# Surrogate-model predictions

1. Zr9Nb4O3 (P63/mmc): ML-DFT-r2SCAN phonon contribution to the Helmholtz free energy (T = 200 K) 20.4 meV per atom
2. trigonal Mn3Sn5BSb3 (P-3m1, No. 164): ML-DFT-r2SCAN phonon contribution to the Helmholtz free energy (T = 200 K) -4.1 meV per atom
3. PbSe2 (Aea2): ML-r2SCAN+rVV10 phonon contribution to the Helmholtz free energy (T = 200 K) -29.2 meV per atom
4. orthorhombic CaNi2In(PO4)3 (Imma, No. 74): ML-r2SCAN+U phonon contribution to the Helmholtz free energy (T = 200 K) 78.9 meV per atom
5. Cd4Be3Si3O12S (P-43n): ML-DFT-r2SCAN phonon contribution to the Helmholtz free energy (T = 200 K) 75.9 meV per atom
6. monoclinic disodium tetrafluoroberyllate (P21/c, No. 14): ML-DFT-r2SCAN phonon contribution to the Helmholtz free energy (T = 200 K) 46.8 meV per atom
7. orthorhombic K2AuBi (Cmcm, No. 63): ML-r2SCAN+rVV10 phonon contribution to the Helmholtz free energy (T = 200 K) -35.1 meV per atom
8. Ca2CoTaO6 (P21/c): ML-r2SCAN+U phonon contribution to the Helmholtz free energy (T = 200 K) 58.8 meV per atom
9. cubic Rb5NpO6 (F-43m, No. 216): ML-DFT-r2SCAN phonon contribution to the Helmholtz free energy (T = 200 K) 13.1 meV per atom
10. rhombohedral ordered ZnSe0.75Te0.25 (R3m, No. 160): ML-DFT-r2SCAN phonon contribution to the Helmholtz free energy (T = 200 K) -1.6 meV per atom
11. cubic K2Y3Bi6P3 (Fm-3m, No. 225): ML-r2SCAN+rVV10 phonon contribution to the Helmholtz free energy (T = 200 K) -16.4 meV per atom
12. monoclinic Ba2ZnPN (P21/m, No. 11): ML-DFT-r2SCAN phonon contribution to the Helmholtz free energy (T = 200 K) 6.0 meV per atom
13. triclinic Ca2Lu2ZnSi3O12 (P-1, No. 2): ML-DFT-r2SCAN phonon contribution to the Helmholtz free energy (T = 200 K) 68.3 meV per atom
14. cubic PaPb3 (Pm-3m, No. 221): ML-DFT-r2SCAN phonon contribution to the Helmholtz free energy (T = 200 K) -41.9 meV per atom
15. orthorhombic Sc3GaS6 (Cmc21, No. 36): ML-DFT-r2SCAN phonon contribution to the Helmholtz free energy (T = 200 K) 26.2 meV per atom
16. Cs5V2Se6 (C2/m): ML-r2SCAN+rVV10 phonon contribution to the Helmholtz free energy (T = 200 K) -24.0 meV per atom
17. triclinic In9Si8Sn4P18 (P1, No. 1): ML-DFT-r2SCAN phonon contribution to the Helmholtz free energy (T = 200 K) 24.7 meV per atom
18. Ti2MnCr2Ir4W3 (Pm): ML-DFT-r2SCAN phonon contribution to the Helmholtz free energy (T = 200 K) 12.9 meV per atom
19. HgMo6S13 (R-3): ML-r2SCAN+U phonon contribution to the Helmholtz free energy (T = 200 K) 35.4 meV per atom
20. monoclinic Ba7Sr7Ti3Fe5Ge9 (C2, No. 5): ML-DFT-r2SCAN phonon contribution to the Helmholtz free energy (T = 200 K) -12.9 meV per atom
21. layered double perovskite La2CuSnO6: ML-DFT-r2SCAN phonon contribution to the Helmholtz free energy (T = 200 K) 41.6 meV per atom
22. rhombohedral CaZnMgF6 (R3, No. 146): ML-r2SCAN+U phonon contribution to the Helmholtz free energy (T = 200 K) 37.4 meV per atom
23. monoclinic Ca2RhIrO6 (P21/c, No. 14): ML-DFT-r2SCAN phonon contribution to the Helmholtz free energy (T = 200 K) 54.1 meV per atom
24. monoclinic MgW2O7 (P21/c, No. 14): ML-DFT-r2SCAN phonon contribution to the Helmholtz free energy (T = 200 K) 63.4 meV per atom